# Approximate values from a learned model for real and hypothetical materials (not calculations)

- CaAu2GaIn (space group #119): ML-r2SCAN meta-GGA localized surface plasmon resonance quality factor −ε_1/ε_2 at 633 nm 0.79
- Sc3ReSi3 (space group #62): ML-r2SCAN meta-GGA localized surface plasmon resonance quality factor −ε_1/ε_2 at 633 nm 0.00
- LaCo2Ge (space group #194): ML-r2SCAN meta-GGA localized surface plasmon resonance quality factor −ε_1/ε_2 at 633 nm 0.18
- CaCo3Ge2 (space group #191): ML-r2SCAN meta-GGA localized surface plasmon resonance quality factor −ε_1/ε_2 at 633 nm 0.20